Learned estimates of DFT results for real and hypothetical materials

SnBaS3 in Pbca was studied in ML-DFT (r2SCAN), where its effective mass of electrons equals 0.7 m_0.
Within ML-r²SCAN+rVV10, C4H3IN2O in P21/c is found to have an effective mass of electrons of 4 m_0.
Within ML-r²SCAN+rVV10, LaCs3P2S8 in Pca21 is found to have an effective mass of electrons of 1.4 m_0.
Within ML-r²SCAN+rVV10, Pb6H18Cl2O6P2Mn in Cc is found to have an effective mass of electrons of 0.9 m_0.
Ag2RbBrI2 in P21/m was studied in ML-r²SCAN+rVV10, where its effective mass of electrons equals 0.3 m_0.
ScAsS3 in R-3 was studied in ML-r²SCAN, without spin-orbit coupling, over all directions, where its effective mass of electrons equals 0.9 m_0.
Within ML-DFT (r2SCAN), ZnGaBH8 in P1 is found to have an effective mass of electrons of 0.8 m_0.
Within ML-r²SCAN+rVV10, LaNd6BiO12 in R-3 is found to have an effective mass of electrons of 1.9 m_0.
Within ML-r²SCAN+rVV10, C3H6BiI2NS2 in C2/c is found to have an effective mass of electrons of 1.8 m_0.
Within ML-DFT (r2SCAN), ReRb2H9 in P-62m is found to have an effective mass of electrons of 3 m_0.
CsCrVBr6 in P-31c was studied in ML-r²SCAN+U, where its effective mass of electrons equals 10 m_0.
Within ML-DFT (r2SCAN), Er2H2SeSO10 in P21 is found to have an effective mass of electrons of 1.4 m_0.